# Estimates from a network trained on simulations for real and hypothetical materials (not first-principles results)

ML-r2SCAN+U+rVV10 run on Tl4VCr3Cl12 (#190) finished: formation energy = -1.35 eV per atom